| Formula | Symmetry | Functional | Result |
|---|---|---|---|
| Pd$_2$RuIr$_2$ | Immm | ML-r²SCAN | μ_0M_s 0.059 T |
| ZnCoH2PdPt | P63/mmc | ML-r²SCAN+rVV10 | plasma frequency along the direction where it is lowest 2.98 eV |